Machine-learning estimates for real and hypothetical materials (not simulated directly)

ordered Sr₀.₅Ca₀.₅Cu₃O₄ in R3 / ML-r2SCAN+U and HSE06 / largest longitudinal e 0.22 C/m²
Ba1 Ga1 Ge1 H1 in P3m1 / ML-r²SCAN / largest longitudinal e 0.27 C/m²
Ga1 P4 Sc3 in P4̄3m / ML-r²SCAN / largest longitudinal e 0.24 C/m²
Cr5 In1 Se8 in Cm / ML-r2SCAN+U+rVV10 and HSE06 / largest longitudinal e 0.19 C/m²
KCu2NbTe4 in Ama2 / ML-r²SCAN / largest longitudinal e 0.28 C/m²
KFe(HAuO3)2 in P63mc / ML-r2SCAN+U and HSE06 / largest longitudinal e 0.30 C/m²
Be1 Ge2 Mg1 N4 in I4̄ / ML-r²SCAN / largest longitudinal e 0.36 C/m²
ordered Mg₀.₅Cd₀.₅S in Pmc2₁ / ML-r²SCAN / largest longitudinal e 0.46 C/m²